Estimated by a model fitted to DFT

monoclinic HfO2, Ba_Hf substitution paired with interstitial N
functional: estimated HSE06
remark: shallow levels aren't counted
ε(+3/+1) above the valence band maximum: 0.85 eV

bixbyite Sc2O3, Li on Sc's site next to interstitial Cu
functional: surrogate HSE06
binding energy associated with Li_Sc(-2) + Cu_i(+1) → Li_Sc–Cu_i(-1): 1.34 eV

rutile TiO2 [P42/mnm], vacancy left by a missing O atom with a single Ca atom replacing Ti as its nearest neighbour
functional: ML-predicted HSE06
binding energy (positive if they attract) (Fermi level at the host's own trapped hole's level): 0.45 eV

bixbyite In2O3 [Ia-3], substitutional Te on the O sublattice paired with W substituting for In
functional: surrogate HSE06
binding energy when E_F lies at mid-gap: 0.25 eV

bixbyite Y2O3, complex of the Cu interstitial and the Ge_Y substitutional defect at nearest-neighbour separation
functional: estimated HSE06
remark: shallow levels aren't counted
-1/-2 charge-state transition energy above the VBM: 4.77 eV

diamond-cubic Ge, Y_Ge-H_i pair
functional: ML-HSE06
binding energy (attraction positive) for Y_Ge(-1) + H_i(+1) → Y_Ge–H_i(0): 0.83 eV

c-Si, nearest-neighbour pair of C at an interstitial site and the V_Si defect
functional: ML-HSE06
pair binding energy at total charge +1: 3.17 eV

β-Ga2O3 [C2/m], nearest-neighbour pair of Fe substituting for Ga and a single Fe interstitial
functional: ML-estimated HSE06
pair binding energy (Fe_Ga(0) + Fe_i(+2) → Fe_Ga–Fe_i(+2)): 0.14 eV

α-Al2O3, C substituting for O directly beside F at an interstitial site
functional: ML-estimated HSE06
remark: shallow levels aren't counted
transition level for +3/+2 relative to the VBM: 2.38 eV

hexagonal GaN, S on N's site next to Ti on Ga's site
functional: ML-predicted HSE06
Fermi-level-dependent binding energy at the conduction band's bottom: 0.29 eV

SiO2 [P3221], migration of interstitial Ga, α-quartz, charge +1
functional: ML-HSE06
long-range migration barrier: 0.28 eV

2H-WSe2 [P63/mmc], Ag on the W site paired with substitutional Si on the W sublattice
functional: ML-estimated HSE06
remark: shallow levels aren't counted
location of ε(-2/-3) above the valence band edge: 1.25 eV

argutite (GeO2), C on O's site next to Ga on O's site
functional: estimated HSE06
stabilization energy of the pair in C_O(0) + Ga_O(+1) → C_O–Ga_O(+1): 3.29 eV

zinc-blende AlAs, Mg_Al-Mn_i complex
functional: ML-estimated HSE06
pair binding energy (Mg_Al(-1) + Mn_i(+1) → Mg_Al–Mn_i(0)): 0.65 eV

tetragonal SrTiO3, single Ca atom replacing Ti immediately neighbouring a single Nb atom replacing Sr
functional: ML-HSE06
binding energy (Fermi level at the conduction band's bottom): 0.24 eV

zinc-blende GaP [F-43m], lanthanum atom occupying a gallium site beside carbon substituting for phosphorus
functional: ML-estimated HSE06
remark: shallow levels aren't counted
transition level above valence band (0/-1): 0.15 eV